{"formula": "Ba3BN3", "sg": "P4/mmm", "case": "at 300 K", "xc": "ML-DFT-r2SCAN", "four phonon percent of heat carrying phonons scattering": 21.3}
{"formula": "Gd4NS3Cl3", "sg": "P63mc", "case": "at 300 K", "xc": "ML-DFT-r2SCAN", "four phonon percent of heat carrying phonons scattering": 20.6}
{"formula": "WSnO4", "sg": "C2/m", "case": "at 300 K", "xc": "ML-r2SCAN+U", "four phonon percent of heat carrying phonons scattering": 11.5}
{"formula": "ordered Al0.25Ga0.75AgTeSe", "sg": "P-1", "case": "at 300 K", "xc": "ML-DFT-r2SCAN", "four phonon percent of heat carrying phonons scattering": 26.5}
{"formula": "Ba3Ga4O9", "sg": "P-1", "case": "at 300 K", "xc": "ML-DFT-r2SCAN", "four phonon percent of heat carrying phonons scattering": 11.5}
{"formula": "NbMo2O6", "sg": "Pc", "case": "at 300 K", "xc": "ML-r2SCAN+U", "four phonon percent of heat carrying phonons scattering": 2.92}
{"formula": "MgZn3Se3O", "sg": "P-31m", "case": "at 300 K", "xc": "ML-DFT-r2SCAN", "four phonon percent of heat carrying phonons scattering": 13.6}
{"formula": "ZnSr2F6", "sg": "P42/mnm", "case": "at 300 K", "xc": "ML-r2SCAN+U", "four phonon percent of heat carrying phonons scattering": 18.5}
{"formula": "RhVO4", "sg": "Cmcm", "case": "at 300 K", "xc": "ML-DFT-r2SCAN", "four phonon percent of heat carrying phonons scattering": 3.47}
{"formula": "La3CuSiO7", "sg": "P63", "case": "at 300 K", "xc": "ML-DFT-r2SCAN", "four phonon percent of heat carrying phonons scattering": 6.6}
{"formula": "MgCo2F6", "sg": "P42/mnm", "case": "at 300 K", "xc": "ML-r2SCAN+U", "four phonon percent of heat carrying phonons scattering": 9.7}
{"formula": "YCd2AgAs3Br5", "sg": "P21/m", "case": "at 300 K", "xc": "ML-r2SCAN+rVV10", "four phonon percent of heat carrying phonons scattering": 22.6}
{"formula": "TiPb7O16", "sg": "Immm", "case": "at 300 K", "xc": "ML-DFT-r2SCAN", "four phonon percent of heat carrying phonons scattering": 8.8}
{"formula": "Mn2GaSbN4", "sg": "Pmn21", "case": "at 300 K", "xc": "ML-DFT-r2SCAN", "four phonon percent of heat carrying phonons scattering": 5.01}
{"formula": "iridium triarsenide (IrAs3)", "sg": "Im-3", "case": "at 300 K", "xc": "ML-DFT-r2SCAN", "four phonon percent of heat carrying phonons scattering": 2.74}
{"formula": "Ca3Ge2B6O16", "sg": "P-1", "case": "at 300 K", "xc": "ML-DFT-r2SCAN", "four phonon percent of heat carrying phonons scattering": 8.6}
{"formula": "YSc(PO4)2", "sg": "I-4m2", "case": "at 300 K", "xc": "ML-DFT-r2SCAN", "four phonon percent of heat carrying phonons scattering": 5.11}
{"formula": "Ca5Mg5As4Br4O18", "sg": "Cm", "case": "at 300 K", "xc": "ML-DFT-r2SCAN", "four phonon percent of heat carrying phonons scattering": 12.2}
{"formula": "YRhTeO6", "sg": "P-31c", "case": "at 300 K", "xc": "ML-r2SCAN+U", "four phonon percent of heat carrying phonons scattering": 2.77}
{"formula": "In2Cr3O12", "sg": "P213", "case": "at 300 K", "xc": "ML-DFT-r2SCAN", "four phonon percent of heat carrying phonons scattering": 39.9}
{"formula": "LaScW2N6", "sg": "Fdd2", "case": "at 300 K", "xc": "ML-DFT-r2SCAN", "four phonon percent of heat carrying phonons scattering": 5.04}
{"formula": "Sr4ZnS5", "sg": "R3m", "case": "at 300 K", "xc": "ML-DFT-r2SCAN", "four phonon percent of heat carrying phonons scattering": 8.7}
{"formula": "CdSmCuO3Cl", "sg": "P4/nmm", "case": "at 300 K", "xc": "ML-DFT-r2SCAN", "four phonon percent of heat carrying phonons scattering": 12.0}
{"formula": "BaB5O7F3", "sg": "P21/c", "case": "at 300 K", "xc": "ML-DFT-r2SCAN", "four phonon percent of heat carrying phonons scattering": 21.9}